{"formula": "S16H8F2N2O2", "sg": "P21/c", "xc": "ML-r2SCAN+rVV10 shifted to the HSE06 gap", "direct optical absorption onset E_onset at 1 μm⁻¹ [eV]": 3.65}
{"formula": "tetragonal Cu2La3NdO8", "sg": "P4mm", "xc": "ML-r2SCAN shifted to the HSE06 gap", "direct optical absorption coefficient α at λ = 589 nm [per μm]": 0.0}
{"formula": "tetragonal FeMnSe4Sn", "sg": "P4122", "xc": "ML-DFT (r2SCAN)", "atomisation energy per atom [eV/atom]": 3.56}
{"formula": "Mg4Rh5As", "sg": "P4/mmm", "xc": "ML-DFT (r2SCAN)", "formation enthalpy with spin-orbit coupling [eV/atom]": -0.55}
{"formula": "rhombohedral O13Sc2Zr5", "sg": "R3", "xc": "ML-DFT (r2SCAN)", "elastic modulus (E) [GPa]": 249}
{"formula": "monoclinic CuGaSSe", "sg": "Cc", "xc": "ML-r2SCAN+rVV10", "net spin moment [μ_B/atom]": 0.000}
{"formula": "Tl6Ti2O7", "sg": "P-3", "xc": "ML-DFT (r2SCAN)", "effective mass of electrons in the (001) plane [m_0]": 0.63}
{"formula": "orthorhombic AsInTe", "sg": "Pnma", "xc": "ML-r2SCAN+rVV10 and r2SCAN", "h⁺ polaron eff. mass [m_0]": 0.44}
{"formula": "orthorhombic Ba4NSSb", "sg": "Cmcm", "xc": "ML-r2SCAN+rVV10", "vibrational zero-point energy [meV atom⁻¹]": 22.1}
{"formula": "triclinic As2BaBeSr", "sg": "P1", "xc": "ML-r2SCAN+rVV10 and r2SCAN", "electron polaron binding energy Ep [meV]": 28}
{"formula": "C6H7F3O", "sg": "P212121", "xc": "ML-DFT (r2SCAN)", "r2SCAN band gap before spin-orbit correction [eV]": 5.20}
{"formula": "(132) orthorhombic Cd2MgO3 surface", "sg": "Imm2", "case": "from the bulk band edges", "xc": "ML-hybrid DFT (HSE06)", "electron affinity χ [eV]": 4.60}